Estimated by a model fitted to DFT

surrogate r2SCAN gives Si migration by the interstitial mechanism in BAs in F-43m (zinc-blende, charge 0) a migration barrier of 1.15 eV.